The ML-estimated specific electrical resistance of Sr3O is on the order of 37.6 μΩ cm.